ML-r²SCAN gives TbPdAl (#74) a Debye temperature (Θ_D) of 295 K.

ML-r²SCAN predicts that CaAlSn (P63/mmc) has a Debye temperature (Θ_D) of 325 K.

ML-r²SCAN gives MgRh6Zn5 (Im-3) a Debye temperature (Θ_D) of 394 K.

ML-r²SCAN gives La2Mn4GaSi (Pm) a Debye temperature (Θ_D) of 306 K.

ML-r²SCAN predicts that ordered Mg0.125Zn0.875O (#156) has a Debye temperature (Θ_D) of 417 K.

ML-r2SCAN+U predicts that AsVO3F (P21/c) has a Debye temperature (Θ_D) of 429 K.

ML-r²SCAN gives La2ZnZrO6 (#148) a Debye temperature (Θ_D) of 422 K.

ML-r²SCAN gives Mg5Pd3 (#140) a Debye temperature (Θ_D) of 309 K.